According to ML-r2SCAN with HSE06 band edges, Zn on In's site in In2O3 [Ia-3] (in the growth that favours it most) (remark: further charges may be stable) has an energy of defect formation with the Fermi level at the gap centre of 1.87 eV.
According to ML-r2SCAN+U, CoLa2SO6 [P2_1/c, #14] has a hole effective mass of 3.20 mₑ.